La3Sc2Ti2SiS5 (P21) by ML-DFT-r2SCAN → room-temperature resistivity 103 uOhm cm
Co2Al2Se3S2 (P-3m1) by ML-r²SCAN and r²SCAN+rVV10 → static dielectric constant κ 10